{"formula": "orthorhombic AgSm2CsS4", "sg": "Cmcm, no. 63", "xc": "ML-r2SCAN meta-GGA", "heat of formation [eV/atom]": -1.87}
{"formula": "monoclinic V3GaO9(100) surface", "sg": "C2/c, no. 15", "case": "from the bulk band edges", "xc": "ML-r2SCAN meta-GGA", "VBM depth below vacuum [eV]": 8.73}
{"formula": "Ti2Pd3 on Si(111)", "xc": "ML-r2SCAN with HSE06 band edges", "remark": "this method failed a lab check", "Schottky barrier to the conduction band [eV]": 0.50}
{"formula": "monoclinic molybdenum triselenide(010) surface", "sg": "P21/c, no. 14", "case": "from the bulk band edges", "xc": "ML-HSE06 hybrid DFT", "VBM depth below vacuum [eV]": 5.34}
{"formula": "orthorhombic Sn2Ni2Mg(010) surface", "sg": "Pmmn, no. 59", "xc": "ML-r2SCAN meta-GGA", "surface formation energy [J/m2]": 1.09}
{"formula": "triclinic CdZnMg4Te2Se4", "sg": "P-1, no. 2", "case": "Mg-site vanadium", "xc": "ML-HSE06 hybrid DFT", "remark": "further charges may be stable", "(+1/0) charge transition level above the VBM [eV]": 1.07}
{"formula": "orthorhombic Sr2LiSbO5", "sg": "Immm, no. 71", "xc": "ML-r2SCAN meta-GGA", "electron effective mass m* [mₑ]": 0.49}
{"formula": "Nb4Mo3Co", "sg": "Pmmm", "xc": "ML-r2SCAN meta-GGA", "G-modulus [GPa]": 80}
{"formula": "amorphous Co68La32 oxynitride with 76% N", "xc": "ML-r2SCAN+rVV10", "remark": "a learned potential made the glass", "Young's modulus [GPa]": 88}
{"formula": "monolayer Bi2Se3 on HfN(100)", "xc": "ML-r2SCAN+rVV10 with HSE06 band edges", "remark": "this method failed a lab check", "Schottky barrier to the conduction band [eV]": -0.88}
{"formula": "non-crystalline Si0.58Y0.27Zn0.15Ox", "xc": "ML-r2SCAN meta-GGA", "remark": "a learned potential made the glass", "static dielectric constant ε0": 8.6}
{"formula": "tetragonal Ba3Pd4Nb2", "sg": "P42/mbc, no. 135", "xc": "ML-r2SCAN meta-GGA", "bulk modulus [GPa]": 50.3}
{"formula": "orthorhombic In2Sr4O7(010) surface", "sg": "Cmcm, no. 63", "case": "from the bulk band edges", "xc": "ML-HSE06 hybrid DFT", "VBM depth below vacuum [eV]": 4.60}
{"formula": "K4ZnSb7As16", "sg": "C2", "xc": "ML-r2SCAN+D4", "mean κ_lat at 300 K with no phonon–isotope scattering (r2SCAN phonon BTE) [W/m·K]": 0.53}
{"formula": "K2ZnGeSe4", "sg": "P1", "case": "(110) surface", "xc": "ML-r2SCAN meta-GGA", "OOH adsorption energy (r2SCAN) [eV]": 3.95}
{"formula": "RuZn3 deposited on AlN(10-10)", "xc": "ML-r2SCAN meta-GGA", "interfacial energy σ [J/m2]": 2.06}